Learned estimates of DFT results for materials that may not exist (not calculations)

compound, theory, valence band lineup (film measured from the substrate) [eV]
Pb2O3 (10-1) covered by InGaAs2 (001) [zincblende (100)], ML-r²SCAN+rVV10 with HSE06 band edges, 1.44
K2PtS2 (011) covered by 6H SiC (10-10), ML-r²SCAN+rVV10 with HSE06 band edges, -0.06
Ca3GeO (011) covered by cubic CdS (110), ML-r²SCAN+rVV10 with HSE06 band edges, -2.26
"I41/amd TiO2(112) on Pmc21 AlGaN2(100) [wurtzite (11-20)], fit 3", ML-r²SCAN+rVV10 with HSE06 band edges, -0.97
BaF2 (111) covered by CuGaO2 (01-12), ML-r²SCAN+rVV10 with HSE06 band edges, 4.48
"F-43m GaP(110) on Fd-3m C(110), fit 3", ML-r²SCAN+rVV10 with HSE06 band edges, -0.03
Fm-3m CaSe(100) on Pnma GeS(001), ML-r²SCAN+rVV10 with HSE06 band edges, -0.42
"Si (111) covered by CaTe (100), fit 2", ML-r²SCAN+rVV10 with HSE06 band edges, -1.06